# Surrogate-model predictions for possibly hypothetical materials (not first-principles results)

trigonal Rb3SrSc3PtO9 (P3121)
functional: ML-r2SCAN meta-GGA
m_dh*: 5.7 m₀

orthorhombic I2O5(SO4)2 (Pba2)
functional: ML-r²SCAN+rVV10
m_dh*: 9.1 m₀

monoclinic B8H6N2S6 (P21/c)
functional: ML-r²SCAN+rVV10
m_dh*: 4.3 m₀

orthorhombic BaHo2S4 (Pnma)
functional: ML-r2SCAN meta-GGA
m_dh*: 1.44 m₀